According to ML-r²SCAN with hybrid band edges, the SiGe3–a-HfMgO3 interface (remark: a learned potential made the glass; this method failed a lab check) has an electron barrier of 2.5 eV.
According to ML-r²SCAN+rVV10, single-layer SnSe2 supported on NiSi2(110) has a unrelaxed work of separation of 0.5 J/m².
At the ML-DFT (r2SCAN) level, a Co2Nb(213) slab (I4/mmm, #139) shows a work function of 4.1 eV.
At the ML-r²SCAN+rVV10 with HSE06 band edges level, the CoAl2O4(100) (Fd-3m)/GaN(10-10) (P63mc) interface, lattice match 4 shows a valence offset (film less substrate) of -0.3 eV.
According to ML-DFT (r2SCAN), Cr7La2 (R-3m, #166) has a bulk modulus of 58 GPa.
At the ML-r²SCAN+rVV10 with HSE06 band edges level, the BaPd(010) (Cmcm)/Ba2NF(0001) (R-3m) contact (remark: this method failed a lab check) shows an electron barrier of 0.5 eV.
At the ML-DFT (r2SCAN) level, AgLaTi (I4mm, #107) shows a predicted band gap of 0.0 eV.
According to ML-DFT (r2SCAN), the (001) surface of B4N3H3 (C2/m) has an ionization energy of 5.9 eV.